{"formula": "TaRh", "sg": "I-4m2", "xc": "ML-DFT (PBEsol)", "modulus of rigidity (G) [GPa]": 75}
{"formula": "CuTe2AuSe2", "sg": "Pnnm", "xc": "ML-HSEsol", "optical permittivity ε_opt": 17.3}
{"formula": "LaOF (lanthanum oxide fluoride)", "sg": "P4/nmm", "case": "(001) slab, from the bulk band edges", "xc": "ML-HSE06 hybrid DFT", "VBM depth below vacuum [eV]": 7.56}
{"formula": "Ag2Cu(VO3)4", "sg": "P-1", "xc": "ML-r2SCAN and HSE06", "total (electronic + ionic) dielectric constant": 10.4}